Within ML-r2SCAN+rVV10 with HSE06 band edges, a WSi<sub>2</sub> (001)/GdNbO<sub>4</sub> (110) stack (remark: this method failed a lab check; 4f levels left out) is found to have an electron barrier of 1.40 eV. Within ML-r2SCAN+rVV10 with HSE06 band edges, a Ni<sub>2</sub>Si (101)/monoclinic HfO<sub>2</sub> (10-1) stack (remark: this method failed a lab check) is found to have an electron barrier of 2.11 eV. Within ML-r2SCAN+rVV10 with HSE06 band edges, a PtCoO<sub>2</sub> (11-20)/Bi<sub>2</sub>MgO<sub>6</sub> (110) stack (remark: this method failed a lab check) is found to have an electron barrier of -0.70 eV. Within ML-r2SCAN+rVV10 with HSE06 band edges, P63/mmc Tc(0001) on P63mc ZnS(10-10) [4H polytype] (remark: this method failed a lab check) is found to have an electron barrier of 1.26 eV. Within ML-r2SCAN+rVV10 with HSE06 band edges, a FeCo (110)/CuAlS<sub>2</sub> (101) stack (remark: this method failed a lab check) is found to have an electron barrier of 1.70 eV. Within ML-r2SCAN+rVV10 with HSE06 band edges, an Au (111)/LaBO<sub>3</sub> (101) stack (remark: this method failed a lab check) is found to have an electron barrier of 4.28 eV. a RuO<sub>2</sub> (100)/TaRuSb (100) stack was studied in ML-r2SCAN+rVV10 with HSE06 band edges (remark: this method failed a lab check), where its electron barrier equals 0.82 eV. an YSi (001)/In<sub>4</sub>Sn<sub>3</sub>O<sub>12</sub> (01-1) stack was studied in ML-r2SCAN+rVV10 with HSE06 band edges (remark: this method failed a lab check), where its electron barrier equals -0.72 eV.